Estimated by a model fitted to DFT

crystal & functional & remark & work of separation [J/m²] \\
\hline
Ir (111) coating on BaO-terminated BaZrO₃ (001) & estimated r2SCAN+rVV10 & this method failed a lab check: a work of adhesion's change between two substrates & 0.94 \\
Y(0001) on LiNbO3(11−20) (lithium niobate structure) & estimated r2SCAN+rVV10 & this method failed a lab check: a work of adhesion's change between two substrates & 2.51 \\
Fd-3m ScNi2(110) on Pnma Co2Si(100) & estimated r2SCAN+rVV10 & - & 4.95 \\
I4/mmm In(101) on I-42d CuAlTe2(110) & estimated r2SCAN+rVV10 & this method failed a lab check: work of separation & 0.57 \\